At the ML-DFT (r2SCAN) level, orthorhombic aluminum rhodium silicide (AlRhSi) in Pnma, no. 62 shows an ωp,max of 5.08 eV.
At the ML-DFT (r2SCAN) level, tetragonal Ti5PdCu2 intermetallic in I4/mmm, no. 139 shows a dip reflectivity R_dip of 44.6 %.
At the ML-r²SCAN+U level, monoclinic manganese palladium sulfide (MnPdS4) in P2_1/c, no. 14 shows a Poisson coefficient of 0.274.
According to ML-r²SCAN shifted to the HSE06 gap + spin-orbit coupling, monoclinic Nb2WO4(TeO3)2 in C2/c, no. 15 has a direct optical absorption onset E_onset at 10 μm⁻¹ of 3.55 eV.
At the ML-r²SCAN+rVV10 level, monoclinic RbBiGeS4 in P2_1/c, no. 14 shows a predicted smallest same-k valence-to-conduction gap with SOC of 1.88 eV.
At the ML-DFT (r2SCAN) level, TiV2AuN in P4/mmm shows an interband contribution to ε2 at 0.5 eV of 31.7.
According to ML-r²SCAN+U, trigonal MnPtSeO6 in P-31c, no. 163 has a vibrational contribution to the free energy at 1000 K of -177 meV per atom.
At the ML-DFT (r2SCAN) level, hexagonal titanium ruthenium arsenide (Ti3RuAs6) in P-62m, no. 189 shows a volume magnetization μ0M of 0.020 T.